Properties predicted by machine learning for materials that may not exist (not simulated directly).

tetragonal BiGa2O4 (space group P4/nnc), Cl replacing O (Cl_O), in the growth that favours it most by ML-r²SCAN with HSE06 band edges (remark: further charges may be stable) -> formation energy with Fermi level in mid gap 1.74 eV
SnS2 (space group P63mc), N on S's site, in the growth that favours it most by ML-r²SCAN+rVV10 with HSE06 band edges (remark: further charges may be stable) -> formation energy with Fermi level in mid gap 3.15 eV
triclinic HfSrTe3 (space group P-1), F replacing Te (F_Te), in the growth that favours it most by ML-r²SCAN with HSE06 band edges (remark: further charges may be stable) -> formation energy with Fermi level in mid gap 0.93 eV
rhombohedral O12Pb6Te (space group R3), Te-on-Pb antisite defect (Te_Pb), in the growth that favours it most by ML-r²SCAN with HSE06 band edges (remark: further charges may be stable) -> formation energy with Fermi level in mid gap 0.26 eV
tetragonal ordered In0.5Ga0.5P (space group P-4m2), Mn replacing In (Mn_In) by an ML model of the study of a defect (r²SCAN, against HSE06's band edges) (remark: further charges may be stable) -> defect's formation energy in mid-gap, under the growth that favours it 0.46 eV
monoclinic CuLaSTe (space group P21/c), Zr replacing La (Zr_La), in the growth that favours it most by ML-r²SCAN with HSE06 band edges (remark: further charges may be stable) -> formation energy with Fermi level in mid gap 1.22 eV
Te2Se (space group P63mc), As on Se's site, in the growth that favours it most by ML-r²SCAN+rVV10 with HSE06 band edges (remark: further charges may be stable) -> formation energy with Fermi level in mid gap 0.72 eV
triclinic PdS2 (space group P-1), H interstitial (H_i) by an ML model of the study of a defect (r²SCAN+rVV10, against HSE06's band edges) (remark: further charges may be stable) -> defect's formation energy in mid-gap, under the growth that favours it 1.29 eV
Cu2ZnSiSe4 (space group Pmn21), interstitial H by an ML model of the study of a defect (r²SCAN, against HSE06's band edges) (remark: further charges may be stable) -> defect's formation energy in mid-gap, under the growth that favours it 1.81 eV
O4SiZn2 phase II, Ti replacing Si (Ti_Si) by an ML model of the study of a defect (r²SCAN, against HSE06's band edges) (remark: further charges may be stable) -> defect's formation energy in mid-gap, under the growth that favours it 0.78 eV
Zr3SiO8 (space group I-42m), Zr on Si's site, in the growth that favours it most by ML-r²SCAN with HSE06 band edges (remark: further charges may be stable) -> formation energy with Fermi level in mid gap 0.59 eV
rhombohedral F3Rh (space group R-3c), H interstitial (H_i), in the growth that favours it most by ML-r²SCAN with HSE06 band edges (remark: further charges may be stable) -> formation energy with Fermi level in mid gap 1.17 eV
hexagonal InS2Tl (space group P63/mmc), Fe replacing In (Fe_In) by an ML model of the study of a defect (r²SCAN+rVV10, against HSE06's band edges) (remark: further charges may be stable) -> defect's formation energy in mid-gap, under the growth that favours it 0.65 eV
RuP4 (space group P-1), N on P's site, in the growth that favours it most by ML-r²SCAN with HSE06 band edges (remark: further charges may be stable) -> formation energy with Fermi level in mid gap 1.84 eV
tetragonal BaPt2S3 (space group P41212), Y replacing Ba (Y_Ba), in the growth that favours it most by ML-r²SCAN with HSE06 band edges (remark: further charges may be stable) -> formation energy with Fermi level in mid gap 1.93 eV
orthorhombic O2Zr (space group Pca21), Gd replacing Zr (Gd_Zr), in the growth that favours it most by ML-r²SCAN with HSE06 band edges (remark: further charges may be stable) -> formation energy with Fermi level in mid gap -0.40 eV
tetragonal Al2Te4Zn (space group I-4), Ni interstitial (Ni_i), in the growth that favours it most by ML-r²SCAN+rVV10 with HSE06 band edges (remark: further charges may be stable) -> formation energy with Fermi level in mid gap 1.43 eV
orthorhombic AgBHg2S4 (space group Pmn21), C replacing B (C_B) by an ML model of the study of a defect (r²SCAN, against HSE06's band edges) (remark: further charges may be stable) -> defect's formation energy in mid-gap, under the growth that favours it 1.07 eV
hexagonal Ba4O5Ra (space group P63/mmc), missing Ra atom (V_Ra), in the growth that favours it most by ML-r²SCAN with HSE06 band edges (remark: further charges may be stable) -> formation energy with Fermi level in mid gap 0.02 eV
monoclinic Ir3MgSb3Ta2 (space group Cc), Sn replacing Sb (Sn_Sb), in the growth that favours it most by ML-r²SCAN with HSE06 band edges (remark: further charges may be stable) -> formation energy with Fermi level in mid gap -0.23 eV
Zn2ZrO4 (space group Pnma), Rb on Zn's site by an ML model of the study of a defect (r²SCAN, against HSE06's band edges, with one trapped carrier's self-interaction removed) (remark: further charges may be stable) -> defect's formation energy in mid-gap, under the growth that favours it 2.54 eV
cubic Er2Se4Sr (space group Fd-3m), Sr-on-Er antisite defect (Sr_Er), in the growth that favours it most by ML-r²SCAN+rVV10 with HSE06 band edges (remark: further charges may be stable) -> formation energy with Fermi level in mid gap 0.40 eV
SrSiO3 (space group Pm-3m), Mn on Si's site by an ML model of the study of a defect (r²SCAN, against HSE06's band edges) (remark: further charges may be stable) -> defect's formation energy in mid-gap, under the growth that favours it -1.05 eV
rhombohedral BeLi4N2 (space group R-3m), Fe replacing Li (Fe_Li) by an ML model of the study of a defect (r²SCAN, against HSE06's band edges) (remark: further charges may be stable) -> defect's formation energy in mid-gap, under the growth that favours it 1.48 eV
tetragonal AsBeLi (space group P4/nmm), Cd replacing Li (Cd_Li), in the growth that favours it most by ML-r²SCAN+rVV10 with HSE06 band edges (remark: further charges may be stable) -> formation energy with Fermi level in mid gap 1.18 eV
monoclinic CaGeO5Ti (space group C2/c), missing Ca atom (V_Ca) by an ML model of the study of a defect (r²SCAN, against HSE06's band edges) (remark: further charges may be stable) -> defect's formation energy in mid-gap, under the growth that favours it 1.93 eV
orthorhombic Au2CdSiTe4 (space group Pmn21), H interstitial (H_i) by an ML model of the study of a defect (r²SCAN, against HSE06's band edges) (remark: further charges may be stable) -> defect's formation energy in mid-gap, under the growth that favours it 1.43 eV
tetragonal GeIn2N4Zn (space group I-42m), H interstitial (H_i) by an ML model of the study of a defect (r²SCAN, against HSE06's band edges) (remark: further charges may be stable) -> defect's formation energy in mid-gap, under the growth that favours it 0.23 eV
CdZnSe2 (space group Cm), Zn on Cd's site, in the growth that favours it most by ML-r²SCAN+rVV10 with HSE06 band edges (remark: further charges may be stable) -> formation energy with Fermi level in mid gap -0.02 eV
trigonal In4O9Sc2 (space group P-3c1), H interstitial (H_i) by an ML model of the study of a defect (r²SCAN, against HSE06's band edges) (remark: further charges may be stable) -> defect's formation energy in mid-gap, under the growth that favours it 0.16 eV
monoclinic LuNbO4 (space group P2/c), Fe interstitial (Fe_i), in the growth that favours it most by ML-r²SCAN with HSE06 band edges (remark: further charges may be stable) -> formation energy with Fermi level in mid gap 1.09 eV
RbLi3Se2 (space group C2/m), Li on Se's site, in the growth that favours it most by ML-r²SCAN with HSE06 band edges (remark: further charges may be stable) -> formation energy with Fermi level in mid gap 0.96 eV